Machine-learning estimates, not calculations

estimated r²SCAN+rVV10 run on MgCu2(111)/rhombohedral Al2O3(0001) interface (remark: this method failed a lab check: work of separation) finished: work of separation = 2.82 J/m²
estimated r²SCAN+rVV10 run on 6H SiC(0001)A/hexagonal MoTe2(0001) interface finished: work of separation = 0.57 J/m²
estimated r²SCAN+rVV10 run on P63/mmc Co(10-10) on R-3c Ga2O3(01-12) (remark: this method failed a lab check: work of separation) finished: work of separation = 1.74 J/m²
estimated r²SCAN+rVV10 run on Pd(001)–VB(111) interface (remark: this method has passed no lab check, and failed one on pairs that react) finished: work of separation = 4.31 J/m²
estimated r²SCAN+rVV10 run on BiO2(100)/LaNbO4(010) interface finished: work of separation = 0.4 J/m²
estimated r²SCAN+rVV10 run on PtAl(100)/Zr2InN(0001) interface finished: work of separation = 3.85 J/m²
estimated r²SCAN+rVV10 run on Pt3Ge2(001)/TaIrTe4(001) interface finished: work of separation = 0.55 J/m²
estimated r²SCAN+rVV10 run on Ge3N4(10-10)/KH(100) interface finished: work of separation = 1.63 J/m²